Machine-learning estimates, not calculations

At the estimated HSE06 level, a defect pair of a Cl atom occupying an O lattice site and the vanadium interstitial in β-gallium oxide shows a pairing energy for neutral pair from neutral constituents (positive means attraction) of 0.04 eV.